Predictions of a model fitted to DFT:

ML-r²SCAN+U predicts that YSn2MoO7 (C2/c) has an E_f of -2.4 eV per atom.
ML-r²SCAN+rVV10 predicts that amorphous Hf-Sc-Al-Zr-O-N (cation ratio Hf:Sc:Al:Zr = 50:24:21:5, N/(N+O) = 0.05) (remark: a learned potential made the glass) has a formation energy of -3.5 eV per atom.
an ML model of the study of adsorption in HSE06+D4 (starting from r²SCAN's structures) gives the Sr4InSi (001) surface (C2/c) an energy of adsorption of hydrogen from D4-corrected HSE06 of -0.7 eV.
ML-r²SCAN+rVV10 gives KHICl (Pm) a predicted VBM–CBM gap of 4.6 eV.